Estimated by a model fitted to DFT

At the ML-HSE06 hybrid DFT level, a nearest-neighbor S_O–Ge_In pair in cubic In2O3 shows an E_bind (Ge_In^• + S_O^•• → (Ge_In–S_O)^•••, isolated defects minus complex) of -0.08 eV.